# ML estimates

At the ML-r2SCAN level, ScRhTe [F-43m] shows a largest clamped film e31f of 0.243 C/m².
According to ML-r2SCAN, cubic SC [F-43m] has a largest clamped film e31f of 0.085 C/m².
According to ML-r2SCAN+U+rVV10 and HSE06, triclinic InSnVN6 [P1] has a largest clamped film e31f of 1.26 C/m².
At the ML-r2SCAN level, orthorhombic Ca2BiO2(PO4) [Cmc21] shows a largest clamped film e31f of 0.44 C/m².
According to ML-r2SCAN+rVV10 and r2SCAN, Hg3S2Cl2 [I213] has a largest clamped film e31f of 0.325 C/m².
According to ML-r2SCAN, rhombohedral CaGa2SiO6 [R3] has a largest clamped film e31f of 1.09 C/m².
According to ML-r2SCAN, Be2TeSe [I-42d] has a largest clamped film e31f of 0.268 C/m².
At the ML-r2SCAN+rVV10 and r2SCAN level, Au2O2S [I41md] shows a largest clamped film e31f of 0.201 C/m².